Machine-learning estimates, not calculations

formula; method; remark; work of separation [J/m²]
Ag(111) (Fm3̄m)/TbHg(110) (Pm3̄m) junction; surrogate r2SCAN+rVV10; -; 2.01
MgAu(110) (Pm3̄m)/LaAsTe(001) (Pnma) junction; surrogate r2SCAN+rVV10; this method failed a lab check: work of separation; 1.04
CoS₂(100) (Pa3̄)/KF(100) (Fm3̄m) junction; surrogate r2SCAN+rVV10; this method failed a lab check: work of separation; 0.3
I4/mcm Ni2B(101) on Pnma TiB(101); surrogate r2SCAN+rVV10; -; 4.52
Sn(100)/BeAl₂O₄(101) interface; surrogate r2SCAN+rVV10; this method failed a lab check: a work of adhesion's change between two substrates; 0.65
P63/mmc Zn(0001) on Fd-3m Si(111); surrogate r2SCAN+rVV10; this method failed a lab check: work of separation; 1.81
SiS₂(110) (Ibam)/RuS₂(100) (Pa3̄) junction; surrogate r2SCAN+rVV10; -; 0.63
ScNi₂(111) (Fd3̄m)/TbZn(111) (Pm3̄m) junction; surrogate r2SCAN+rVV10; -; 3.51
HoRh(111) (Pm3̄m)/TiSi₂(001) (Fddd) junction; surrogate r2SCAN+rVV10; -; 3.8
Th₃N₄(0001) (R3̄m)/LaCuO₂(112̄0) (R3̄m) junction; surrogate r2SCAN+rVV10; -; 1.05
ZnP₂(001) (P4₃2₁2)/Ba₂OTe(001) (P4/nmm) junction; surrogate r2SCAN+rVV10; -; 0.67
Sb₂Te₃(0001) (R3̄m)/Ba₄As₂O(110) (I4/mmm) junction; surrogate r2SCAN+rVV10; -; 0.43
Ni₃N(112̄1) (P6₃22)/CaMgC₂O₆(213̄4) (R3̄) junction; surrogate r2SCAN+rVV10; this method failed a lab check: work of separation; 0.87
CuZn(110)/ZrSiO₄(101) interface; surrogate r2SCAN+rVV10; this method failed a lab check: a work of adhesion's change between two substrates; 1.19
BiTaO₄(010) (Pnna)/Sr₂PdO₃(001) (Immm) junction; surrogate r2SCAN+rVV10; -; 0.47
TiTc(110) (Pm3̄m)/Sn(101) (I4₁/amd) junction; surrogate r2SCAN+rVV10; -; 3.03
ZrH₂(101) (I4/mmm)/Zr₅Te₄(110) (I4/m) junction; surrogate r2SCAN+rVV10; -; 1.14
Ag(110) (Fm3̄m)/TiSi₂(010) (Fddd) junction; surrogate r2SCAN+rVV10; -; 1.93
TaNi₃(001) (Pmmn)/Co(111) (Fm3̄m) junction; surrogate r2SCAN+rVV10; -; 4.63
Bi(0001) (R3̄m)/InAs(111)A (F4̄3m) junction; surrogate r2SCAN+rVV10; this method failed a lab check: work of separation; 0.45
NiSi(001) (Pnma)/YSi₂(101̄1) (P6/mmm) junction; surrogate r2SCAN+rVV10; -; 2.1
TiW(110) (Fd3̄m) [bcc (110)]/NaCl(110) (Fm3̄m) junction; surrogate r2SCAN+rVV10; this method failed a lab check: work of separation; 0.64
Nb₂B₃(010) (Cmcm)/BaNbO₃(100) (Pm3̄m) junction; surrogate r2SCAN+rVV10; -; 2.6
I4/mmm Ba2SnO4(001) on P-4m2 AlInAs2(001) [zincblende (100)]; surrogate r2SCAN+rVV10; -; 0.96
I4/mmm SrGa4(101) on Pm-3m YZn(110); surrogate r2SCAN+rVV10; -; 2.38
NiB(111) (Cmcm)/YSi₂(103) (I4₁/amd) junction; surrogate r2SCAN+rVV10; -; 2.01
HfB₂(0001) (P6/mmm)/CoAsS(010) (Pca2₁) junction; surrogate r2SCAN+rVV10; this method failed a lab check: work of separation; 3.73
TiAl₃(001) (I4/mmm)/PdCoO₂(0001) (R3̄m) junction; surrogate r2SCAN+rVV10; -; 5.62
P63/mmc GaSe(0001) on Fm-3m HgF2(100); surrogate r2SCAN+rVV10; -; 0.33
Co₂MnGa(100) (Fm3̄m)/VNi₃(001) (I4/mmm) junction; surrogate r2SCAN+rVV10; -; 5.29
P63/mmc Ti3Al(10-10) on Fm-3m LaTe(100); surrogate r2SCAN+rVV10; -; 2.15
Ba₃SnO(110) (Pm3̄m)/CoAl(100) (Pm3̄m) junction; surrogate r2SCAN+rVV10; -; 2.03